Calculated results with some random noise added

## Al$_{2}$O$_{3}$ (space group C2/m), Ta$_{i}$ migration, θ-phase, net charge +5
approximate r²SCAN results
remark: r2SCAN's barrier changed by +0.77 eV from the smaller supercell to the larger, so it may not be converged in the cell's size; In r2SCAN a form with the displaced host atom further from the guest, or the host further rearranged, lies up to 0.3 eV below the lowest compact form; The r2SCAN search in 240 sites also met a path whose top is at only about 2.1 eV
[0 1 0] migration barrier: 2.37 eV

## WSe2 (space group P63/mmc), S migration by the interstitial mechanism, bulk 2H, charge 0
approximate r²SCAN results
migration barrier within the (0 0 1) plane: 0.95 eV

## AlAs, As-vacancy-assisted migration of As-site P, singly negative
approximate r²SCAN results
3D migration barrier: 2.25 eV

## HfSiO$_{4}$ (space group I4$_{1}$/amd), Mn$_{i}$ migration, zircon-type, net charge 0, unpaired electrons: 3
approximate r²SCAN results
[0 0 1] migration barrier: 0.09 eV